At the ML-r²SCAN+rVV10 level, rhombohedral Sr9As4S15 (space group R3m) shows a mdh* of 5.4 mₑ.
According to ML-r²SCAN, trigonal KLaNiC6N6 (space group P-31c) has a mdh* of 11.8 mₑ.
At the ML-r²SCAN+rVV10 level, triclinic C16H20P10O4S2Zn (space group P-1) shows a mdh* of 6.1 mₑ.
According to ML-r²SCAN, orthorhombic AlSeF (space group Pnma) has a mdh* of 2.38 mₑ.
According to ML-r²SCAN+rVV10, tetragonal LiBTe2 (space group I-42d) has a mdh* of 0.59 mₑ.
At the ML-r²SCAN level, trigonal MoCe7Sr28N30 (space group P3m1) shows a mdh* of 5.1 mₑ.
At the ML-r²SCAN level, Pb3Np2O7 (space group I4/mmm) shows a mdh* of 8.6 mₑ.
At the ML-r²SCAN level, LaGa3O4Cl4 (space group Amm2) shows a mdh* of 5.2 mₑ.